# Surrogate-model predictions for materials that may not exist (not first-principles results)

Task: estimate the ML-r2SCAN with hybrid band edges result for the SiGe/La2O3 interface (remark: a learned potential made the glass; this method failed a lab check).
Answer: Ec(La2O3) - Ec(SiGe) 2.15 eV

Task: estimate the ML-r2SCAN with hybrid band edges result for the Si/Sr0.7Ge0.3O1.3 interface (remark: a learned potential made the glass; this method failed a lab check).
Answer: Ec(Sr0.7Ge0.3O1.3) - Ec(Si) 1.07 eV

Task: estimate the ML-r2SCAN with hybrid band edges result for the 4H-SiC/La0.8Ti0.2O1.6 interface (remark: a learned potential made the glass; this method failed a lab check).
Answer: Ec(La0.8Ti0.2O1.6) - Ec(4H-SiC) 0.30 eV

Task: estimate the ML-r2SCAN with hybrid band edges result for the GaN/Y0.7Sn0.3O1.2N0.3 interface (remark: a learned potential made the glass; this method failed a lab check).
Answer: Ec(Y0.7Sn0.3O1.2N0.3) - Ec(GaN) 0.21 eV

Task: estimate the ML-r2SCAN with hybrid band edges result for the single-layer WSe2/Ca2Y2O5 interface (remark: a learned potential made the glass; this method failed a lab check).
Answer: Ec(Ca2Y2O5) - Ec(WSe2) 2.72 eV

Q: What does ML-r2SCAN with hybrid band edges give for the GaN/Ho2Ti2O7 interface (remark: a learned potential made the glass; this method failed a lab check; 4f levels left out)?
A: The Ec(Ho2Ti2O7) - Ec(GaN) is 1.05 eV.

Q: What does ML-r2SCAN with hybrid band edges give for the 4H-SiC/Y0.8Hf0.2O1.6 interface (remark: a learned potential made the glass; this method failed a lab check)?
A: The Ec(Y0.8Hf0.2O1.6) - Ec(4H-SiC) is 0.10 eV.

Task: estimate the ML-r2SCAN with hybrid band edges result for the SiGe/Hf0.6Sc0.4O1.8 interface (remark: a learned potential made the glass; this method failed a lab check).
Answer: Ec(Hf0.6Sc0.4O1.8) - Ec(SiGe) 2.05 eV